| compound | space group | method | result |
|---|---|---|---|
| MgCdZnO3 | Cmc21, No. 36 | ML-DFT-r2SCAN | V/N 13.0 Å³ per atom |
| SrZn7O8 | P3m1 | ML-DFT-r2SCAN | pressure derivative of the band gap 9 meV/GPa |
| Mg6PdSn2 | P-62m | ML-DFT-r2SCAN | imaginary part of the interband dielectric function at 3 eV 13.4 |
| Fe2Mn3O8 | C2/m, No. 12 | ML-r²SCAN+U | F_vib(298 K) 53 meV atom⁻¹ |